Tc3Mo on Al2O3, with 4.5 interfacial O atoms per nm²
functional: ML-r²SCAN
remark: a learned potential made the glass
unrelaxed work of separation: 2.1 J/m²

CoPt on HfO2
functional: ML-r²SCAN
remark: a learned potential made the glass
unrelaxed work of separation: 1.8 J/m²